# Neural-network predictions for known or invented materials (not first-principles results)

Na2CoSe4O10 [#146] was studied in ML-r2SCAN+U and HSE06, where its total (electronic + ionic) dielectric constant equals 7.8.

Nd3Ti3O8Se2 [#11] was studied in ML-r2SCAN+U, with HSE06's ε∞, where its total (electronic + ionic) dielectric constant equals 23.6.

Na4US5 [#87] was studied in ML-DFT (r2SCAN), where its total (electronic + ionic) dielectric constant equals 13.5.

Within ML-r2SCAN+rVV10 and HSE06, B14H8CuF4N4O4 [#2] is found to have a total (electronic + ionic) dielectric constant of 3.78.

Within ML-r2SCAN, with HSE06's ε∞, Gd3ScGe4O14 [#166] is found to have a total (electronic + ionic) dielectric constant of 20.0.

CaCr2Re2Ni4O17 [#2] was studied in ML-r2SCAN+U and PBEsol+U, where its total (electronic + ionic) dielectric constant equals 11.5.

Sr2Ca2Pa2Sb3P3 [Cc] was studied in ML-r2SCAN+rVV10, where its total (electronic + ionic) dielectric constant equals 25.1.

Within ML-r2SCAN+D4, CN [#11] is found to have a total (electronic + ionic) dielectric constant of 4.35.

Cs2InAgTeSe [#20] was studied in ML-r2SCAN+rVV10, where its total (electronic + ionic) dielectric constant equals 10.7.

Pb2BiAl3O8 [Pn-3m] was studied in ML-r2SCAN and HSE06, where its total (electronic + ionic) dielectric constant equals 17.6.

ThPtGe [#216] was studied in ML-DFT (r2SCAN), where its total (electronic + ionic) dielectric constant equals 30.7.

Within ML-r2SCAN and r2SCAN+rVV10, K3Sb [#194] is found to have a total (electronic + ionic) dielectric constant of 10.4.

Within ML-DFT (r2SCAN), Gd2Ta3O8Cr2 [#58] is found to have a total (electronic + ionic) dielectric constant of 18.0.

IrP2 [#43] was studied in ML-DFT (r2SCAN), where its total (electronic + ionic) dielectric constant equals 21.4.

Ba2ZnO2Cl2 [C2/m] was studied in ML-HSEsol, where its total (electronic + ionic) dielectric constant equals 11.1.

Hf3RuSn4O12 [#6] was studied in ML-r2SCANh, where its total (electronic + ionic) dielectric constant equals 26.3.

Hf2Ti3Si3O16 [P2/c] was studied in ML-r2SCAN+U and HSE06, where its total (electronic + ionic) dielectric constant equals 17.0.

Within ML-DFT (r2SCAN), Cs2GePbF10 [#14] is found to have a total (electronic + ionic) dielectric constant of 6.26.

BaRaPuSnO6 [#2] was studied in ML-DFT (r2SCAN), where its total (electronic + ionic) dielectric constant equals 22.6.

K2SrCdBiSb [Pmc21] was studied in ML-r2SCAN and r2SCAN+rVV10, where its total (electronic + ionic) dielectric constant equals 15.5.

Within ML-r2SCAN and HSE06, In2SnGeO7 [#2] is found to have a total (electronic + ionic) dielectric constant of 15.0.

Within ML-r2SCAN and HSE06, BaCuI2(I2) [#2] is found to have a total (electronic + ionic) dielectric constant of 10.4.

ScYIn2Se4 [P2/m] was studied in ML-r2SCAN and r2SCAN+rVV10, where its total (electronic + ionic) dielectric constant equals 38.8.

YNb3O6 [P63/mcm] was studied in ML-hybrid DFT (HSE06), where its total (electronic + ionic) dielectric constant equals 12.6.

Within ML-r2SCAN+U, with HSE06's ε∞, Cu2Mo4O13 [C2] is found to have a total (electronic + ionic) dielectric constant of 13.7.

SnMgCr(PO4)2 [P-1] was studied in ML-r2SCAN+U and HSE06, where its total (electronic + ionic) dielectric constant equals 10.4.

Within ML-HSEsol, BiRuS [Pbca] is found to have a total (electronic + ionic) dielectric constant of 28.7.

Within ML-DFT (r2SCAN), Zr4Ti3GeO16 [I41md] is found to have a total (electronic + ionic) dielectric constant of 71.

Sr7PdSn8O24 [P4mm] was studied in ML-r2SCANh, where its total (electronic + ionic) dielectric constant equals 20.5.

Within ML-DFT (r2SCAN), FeAsP [#14] is found to have a total (electronic + ionic) dielectric constant of 31.8.

LaBi3Sb2S9 [#33] was studied in ML-r2SCANh, where its total (electronic + ionic) dielectric constant equals 48.2.

Within ML-DFT (r2SCAN), MgHgS2 [Pna21] is found to have a total (electronic + ionic) dielectric constant of 10.9.